Surrogate-model predictions (not first-principles results)

We ran ML-DFT-r2SCAN on a neutral Zr vacancy in Zr2Ag2Yb (I4/mmm) (Zr-rich) and found that its defect formation energy is 1.96 eV. When a neutral Bi vacancy in Bi2Fe4O9 (Pbam) (Bi-rich) is calculated with ML-DFT-r2SCAN, the defect formation energy is 5.86 eV. When V_Ge^{0} in Al2Ca4Ge2O11 (C2, #5) (Ge-rich growth conditions) is calculated with ML-DFT-r2SCAN, the defect formation energy is 8.35 eV. When a neutral S vacancy in CuScAs2S6 (P-31c) (S-rich) is calculated with ML-r2SCAN+rVV10, the defect formation energy is 0.96 eV. We ran ML-DFT-r2SCAN on V_C^{0} in AlMnTa4C6 (P2_1/c, #14) (C-rich growth conditions) and found that its defect formation energy is -0.02 eV. We ran ML-r2SCAN+rVV10 on V_Te^{0} in Bi3Ca12KSb4Te5 (R-3m, #166) (Te-rich growth conditions) and found that its defect formation energy is 4.59 eV. We ran ML-r2SCAN+U on V_Zn^{0} in monoclinic MoZnO4 (Zn-rich growth conditions) and found that its defect formation energy is 6.68 eV. When V_O^{0} in Y7BiO12 (I2_12_12_1, #24) (O-rich growth conditions) is calculated with ML-DFT-r2SCAN, the defect formation energy is 5.11 eV. We ran ML-r2SCAN+rVV10 on V_Hf^{0} in PdIr3Hf4 (Pm, #6) (Hf-rich growth conditions) and found that its defect formation energy is 3.52 eV. When a neutral B vacancy in CaMgCoB4Ir3 (P-4m2) (B-rich) is calculated with ML-DFT-r2SCAN, the defect formation energy is 1.31 eV. We ran ML-r2SCAN+rVV10 on a neutral S vacancy in Ca3CdZnAs2S2 (R3m) (S-rich) and found that its defect formation energy is 5.38 eV. When a neutral Ga vacancy in Ca2Ga2O5 (Ima2) (Ga-rich) is calculated with ML-DFT-r2SCAN, the defect formation energy is 7.57 eV. We ran ML-r2SCAN+U on V_La^{0} in Ni3La4O10 (I4/mmm, #139) (La-rich growth conditions) and found that its defect formation energy is 10.51 eV. We ran ML-DFT-r2SCAN on a neutral O vacancy in Ca2CdO3 (C2/m) (O-rich) and found that its defect formation energy is 5.14 eV. We ran ML-DFT-r2SCAN on V_S^{0} in AuAc2Na3S4 (P2_1/m, #11) (S-rich growth conditions) and found that its defect formation energy is 4.80 eV. We ran ML-DFT-r2SCAN on V_Pb^{0} in Pb7Ca2O16 (R-3, #148) (Pb-rich growth conditions) and found that its defect formation energy is 6.59 eV. When V_Mo^{0} in MoTbO4Br (P-1, #2) (Mo-rich growth conditions) is calculated with ML-DFT-r2SCAN, the defect formation energy is 10.86 eV. We ran ML-DFT-r2SCAN on V_Ga^{0} in Ga3Na3Te2O12 (P2, #3) (Ga-rich growth conditions) and found that its defect formation energy is 9.13 eV. We ran ML-DFT-r2SCAN on V_B^{0} in Mn3CrB8 (P6_3/mmc, #194) (B-rich growth conditions) and found that its defect formation energy is 1.15 eV. When a neutral N vacancy in Be4ZrN4 (P4/nbm) (N-rich) is calculated with ML-DFT-r2SCAN, the defect formation energy is 3.96 eV. When a neutral O vacancy in La2NdLiAl2O9 (P2/c) (O-rich) is calculated with ML-DFT-r2SCAN, the defect formation energy is 0.16 eV. We ran ML-r2SCAN+rVV10 on V_B^{0} in BiPbBS4 (P2_1, #4) (B-rich growth conditions) and found that its defect formation energy is 3.04 eV. We ran ML-DFT-r2SCAN on a neutral O vacancy in AgZrO(AsO4) (C2/c) (O-rich) and found that its defect formation energy is 2.40 eV. We ran ML-DFT-r2SCAN on V_N^{0} in GaMgLa2N (P4/mmm, #123) (N-rich growth conditions) and found that its defect formation energy is 3.24 eV.